At the ML-DFT (r2SCAN) level, GaNi2Ge3 [C2221, No. 20] shows a heat of formation of -0.17 eV/atom.

At the ML-DFT (r2SCAN) level, Al3ZnAu12 [P-3m1, No. 164] shows a bare plasma frequency ωpl of 7.16 eV.

At the ML-hybrid DFT (HSE06) level, ZnB2S4O16 [P21/c, No. 14] shows an electronic part of the relative permittivity (εel) of 2.42.

At the ML-DFT (r2SCAN) level, ReCo2Ga3 [P4/mmm] shows a heat of formation of -0.05 eV/atom.

According to ML-DFT (r2SCAN), the (0001) face of Zr3Ta9SiPb2N13 [P-31m, No. 162] has an electron work function of 3.92 eV.

According to ML-DFT (r2SCAN), the (201) face of Nb3Sr2NaO10 [Cm, No. 8] has an ionization potential (IP) of 5.87 eV.

According to ML-r2SCAN+rVV10, the (301) face of SnPt4Pd4 [I4/mmm, No. 139] has an electron work function of 5.32 eV.

At the ML-DFT (r2SCAN) level, ScP2O6F [C2/c, No. 15] shows a mh* of 5.5 m_0.